Machine-learning estimates, not calculations

crystal, system, method, result
4H-SiC, Sb substituting for Si paired with a vacancy on the Si sublattice at nearest-neighbour distance, ML-estimated HSE06, complex binding energy with E_F at mid-gap 0.76 eV
wurtzite GaN, Cu interstitial with one Al atom in place of a host Ga atom as its nearest neighbour, surrogate HSE06, Fermi-level-dependent binding energy at the conduction band's bottom 0.14 eV
monoclinic HfO2, "complex of tin at a hafnium site and an extra, interstitial nickel atom", ML-HSE06, binding energy (positive if they attract) (Fermi level at mid-gap) 0.2 eV
Si-I, first-neighbour pair formed by a single C interstitial and the Na interstitial, estimated HSE06, "binding energy, neutral complex from neutral partners 1.2 eV"